Surrogate-model predictions for known or invented materials.

crystalline V3Hf on amorphous HfO2 was studied in ML-r²SCAN (remark: a learned potential made the glass; this method failed a lab check), where its WF_eff equals 3.60 eV.
Within ML-r²SCAN, MnRh₂O₄ (#62) is found to have a m_h of 6.2 m_0.
Within ML-GGA-PBEsol, the (1 1 0) surface of Ni₈La (#139) is found to have a surface energy σ of 1.79 J/m^2.
Ir(111)/NaF(001) was studied in ML-r2SCAN+rVV10 with HSE06 band edges, where its n-SBH equals 5.04 eV.
The (100) surface of Sb(TeO3)Br (Pnma) was studied in ML-r2SCAN+D4, where its ionisation energy equals 6.66 eV.
Within ML-r2SCAN+rVV10, LaSCl (#14) is found to have an estimated band-gap energy of 3.13 eV.
Ti₂InCo₈Au (#8) was studied in ML-r²SCAN, where its ΔH_f equals -0.10 eV/atom.
CsTlSeO₃ (#164) was studied in ML-r²SCAN, where its directionally averaged lattice thermal conductivity κ_l at room temperature for a monoisotopic composition (Peierls–Boltzmann equation, r2SCAN) equals 0.64 W m-1 K-1.
amorphous W₀.₅₂Ca₀.₄₄Al₀.₀₄O₀.₉₆₆N₀.₇₂₉ was studied in ML-r2SCAN with HSE06's shift (remark: a learned potential made the glass; this method failed a lab check), where its estimated Tauc gap energy E_T equals 3.57 eV.
Within ML-r²SCAN, the (1 0 2) surface of ScZrAg₄ (#123) is found to have an E_vac − E_F of 3.99 eV.
Within ML-r²SCAN, LiMgCdH₅ (#15) is found to have a m_h of 1.00 m_0.
Within ML-r²SCAN, the (1 0 2) surface of Ti₅Fe₄Al (#123) is found to have an E_vac − E_F of 4.18 eV.
Cu₃Au(111)/BaO(001) was studied in ML-r2SCAN+rVV10 (remark: this method failed a lab check), where its reversible work per unit area to separate the interface into two free surfaces equals 0.83 J/m^2.
The (0 0 1) surface of Tl₂Pt₃TiCl₁₂ (#2) was studied in ML-r²SCAN, where its surface energy σ equals 0.07 J/m^2.
The (0 0 1) surface of Zr₄N₅ (#87) was studied in ML-r²SCAN, where its E_vac − E_F equals 2.88 eV.
Within ML-r2SCAN+rVV10, Fe₂Te₂S (#9) (at a temperature of 300 K) is found to have a lattice contribution to thermal conductivity in the isotopically pure limit of 2.80 W m-1 K-1.